Estimates, from a fitted model

# ML-estimated highest zone-centre phonon frequency [cm⁻¹]; ML-estimated volume per atom [Å³]; ML-estimated formation enthalpy [eV/atom]
CoSb0.3P0.7 is 429 13.07 -0.44
Y2MnPt3Pb4O14 is 656 13.44 -1.7
Ta3I8 is 224 33.6 -0.53
Cs4Y2Tl2ZnCl14 is 302 32.6 -2.1
Cs2GdAgF6 is 463 19.70 -3.2
EuH3 is 1495 11.55 -0.55
Re2BaO8 (P31m, No. 157) is 1011 16.47 -2.0
PbBr4 (P21/c, No. 14) is 223 35.7 -0.57
EuFe2As1.96P0.04 is 278 18.45 -0.67
Tb3In5Te12 is 181 32.7 -0.8
PdLuC2 is 1294 12.84 -0.39
Al2Si4CN6 is 1028 10.68 -1.3
YS12 (Fm-3m) is 558 26.1 -0.40
KP(SiO3)2 is 1217 14.16 -2.8
CdCu2H8C12N8 (P-1) is 3528 12.11 0.18
GaSb0.98Bi0.02 is 226 28.6 -0.21